Surrogate-model predictions

| crystal | functional | remark | work of interfacial separation per unit area [J m-2] |
|---|---|---|---|
| Pt(001) on In2O3(11−20) (corundum structure) | ML-r2SCAN+rVV10 | this method failed a lab check: a work of adhesion's change between two substrates | 1.72 |